Estimates, from a fitted model

For each compound: ML-estimated band gap E_g [electronvolts]; ML-estimated enthalpy of formation from the elements [eV atom⁻¹]; ML-estimated bulk modulus B [gigapascals]; ML-estimated high-frequency dielectric constant; ML-estimated volume per atom [Å³]
ErNi0.96Bi0.2Sb0.8 (F-43m) | 0.11 -0.9 97 16.5 20.8
Cs2AgICl2 | 3.74 -1.6 15.7 3.08 37.3
Eu3Au1.4Al0.6Ge2Se8 | 1.58 -1.2 45.4 7.6 25.7
LiInCl4O12 | 6.25 -0.46 18.3 2.76 14.63
S2TlTm (P-421m) | 1.96 -1.6 49.4 6.8 25.2
LiCs2VCl6 | 2.73 -2.0 19.5 2.99 26.7
Pd0.96Ni0.04S2O5 | 2.29 -1.1 19.3 3.49 14.61
Sn4NaAs3O12 (R3c) | 3.38 -1.7 66 3.64 14.51
In0.2Ga0.8Sb | 0.54 -0.19 54 14.8 29.6
Ca2.1Mg0.9AsN | 1.51 -1.2 70 7.2 19.59
EuGeKSe4 | 1.39 -1.2 24.3 6.5 28.8
MgBaSe2 | 3.19 -1.9 42.6 5.1 28.7
Be2Si0.8Ge0.2O4 | 7.79 -3.0 193 2.72 8.95
Ga0.2Fe0.8Cl3 | 2.37 -1.1 16.4 3.71 24.9
Tb2TaCrO7 | 3.05 -3.4 186 4.46 11.97
Ni2Mg7Te3O15 | 3.77 -2.2 104 3.59 11.75